Calculated results with some random noise added

Task: estimate the approximate r2SCAN result for Mg on Hf moving with a neighbouring V_Hf [-6] in HfO2 (polar orthorhombic) (remark: The guest and the vacancy have formal charges of one sign, so they may repel, and be kept together only by the definition).
Answer: migration enthalpy (along [0 0 1]) 1.75 eV